# Predictions of a model fitted to DFT for possibly hypothetical materials (not simulated directly)

AgVMoO5(PtO3) (P2_1/c, monoclinic) was studied in ML-DFT-r2SCAN, where its bulk modulus equals 63 GPa.
ZrCo4Ge2 (P42/mnm) was studied in ML-DFT-PBEsol, where its bulk modulus equals 203 GPa.
Within ML-DFT-r2SCAN, Mn3ZnNi4Ge8Ir4Os12 (Amm2) is found to have a bulk modulus of 255 GPa.
Zr$_2$CuZn (#82) was studied in ML-DFT-PBEsol, where its bulk modulus equals 120 GPa.